crystal  symmetry  theory  ρ(300 K) [μΩ·cm]
Mg5RhPt4  P4/mmm  ML-r2SCAN  4.45
AuHf9N3Ti2  Cmcm, orthorhombic  ML-r2SCAN  72